an ML model of a learned potential gives glassy Se₈₆Si₁₄ a density of 3.67 g/cm³.
an ML model of a learned potential predicts that glassy Te₄₂Si₂₄S₁₆As₉Sb₉ has a density of 4.05 g/cm³.
an ML model of a learned potential gives glassy La₀.₄₄Si₀.₃₄Ta₀.₂₂O₀.₉₅N₀.₆₃ a density of 5.87 g/cm³.
an ML model of a learned potential gives glassy Se₇₄Sb₁₅Te₁₁ a density of 4.80 g/cm³.
an ML model of a learned potential predicts that glassy Si₀.₈Sr₀.₁₄Y₀.₀₆O₁.₄₇N₀.₂₄ has a density of 2.88 g/cm³.
an ML model of a learned potential predicts that glassy Ge₄₃Se₄₀S₁₀Ga₇ has a density of 4.52 g/cm³.
an ML model of a learned potential predicts that glassy SiO₂-TiO₂ (molar ratio 69:31) has a density of 2.55 g/cm³.
an ML model of a learned potential gives glassy Al₀.₆₂Si₀.₃₈O₀.₉₅N₀.₄₉ a density of 2.86 g/cm³.
an ML model of a learned potential predicts that amorphous Ge15Ga8Te34S43 has a density of 4.05 g/cm³.
an ML model of a learned potential predicts that glassy Al₀.₆₁Si₀.₃₉O₁.₁₅N₀.₃₆ has a density of 2.80 g/cm³.
an ML model of a learned potential gives glassy Si₀.₈₈Ta₀.₁₂O₁.₄₅N₀.₄₁ a density of 3.11 g/cm³.
an ML model of a learned potential predicts that glassy La₀.₅Ti₀.₂₅Si₀.₂₅O₁.₂₇N₀.₃₂ has a density of 5.08 g/cm³.
an ML model of a learned potential predicts that glassy Te₆₃Ge₂₀Se₉As₈ has a density of 5.18 g/cm³.
an ML model of a learned potential predicts that glassy Te₅₉As₂₇S₁₄ has a density of 5.14 g/cm³.
an ML model of a learned potential predicts that glassy Al₀.₆Si₀.₂₈La₀.₁₂O₀.₉₆N₀.₄₅ has a density of 3.49 g/cm³.
an ML model of a learned potential predicts that glassy Se₅₈Te₂₂Ga₁₃Sb₇ has a density of 4.93 g/cm³.
an ML model of a learned potential predicts that glassy As₂₉Te₂₆Sb₁₈Ge₁₆Se₁₁ has a density of 5.28 g/cm³.
an ML model of a learned potential gives glassy Si₀.₅₄Ta₀.₄₆O₁.₆₈N₀.₃₇ a density of 4.70 g/cm³.
an ML model of a learned potential gives glassy SrO-Y₂O₃-SiO₂-Ta₂O₅ (molar ratio 57.5:26.8:11.8:3.9) a density of 4.74 g/cm³.
an ML model of a learned potential gives glassy Si₀.₆₂Ta₀.₃₈O₁.₂₄N₀.₆₄ a density of 4.68 g/cm³.
an ML model of a learned potential predicts that amorphous As83Sr17 oxynitride with 14% N has a density of 4.02 g/cm³.
an ML model of a learned potential predicts that amorphous Ti69Y23Ta8 oxide has a density of 4.92 g/cm³.
an ML model of a learned potential predicts that glassy S₆₃Ge₁₇Se₁₁As₉ has a density of 2.68 g/cm³.
an ML model of a learned potential gives amorphous Bi60Si35Ta5 oxynitride with 8% N a density of 5.22 g/cm³.
an ML model of a learned potential gives glassy Te₀.₅₅Al₀.₂₆Y₀.₁₉O₁.₀₂N₀.₅ a density of 4.66 g/cm³.
an ML model of a learned potential predicts that glassy Bi₂₀Ge₃₀S₅₀ has a density of 4.06 g/cm³.
an ML model of a learned potential predicts that amorphous Si82Y18 oxynitride with 23% N has a density of 2.99 g/cm³.
an ML model of a learned potential predicts that glassy Se₈₀Ga₁₅Ge₅ has a density of 4.27 g/cm³.
an ML model of a learned potential predicts that glassy Se₄₂As₃₆Si₂₂ has a density of 3.59 g/cm³.
an ML model of a learned potential gives glassy Ga₀.₇₁Al₀.₂₉O₀.₈₃N₀.₄₅ a density of 4.03 g/cm³.
an ML model of a learned potential predicts that amorphous Si62Ca23Al15 oxide has a density of 2.58 g/cm³.
an ML model of a learned potential predicts that glassy Si₀.₆₆Ta₀.₃₄O₂.₀₁N₀.₁₁ has a density of 3.88 g/cm³.